Surrogate-model predictions for materials that may not exist (not calculations)

[ML-r2SCAN+rVV10] Mg2Al8Po7S7 (space group No. 4): shear modulus μ = 17.5 GPa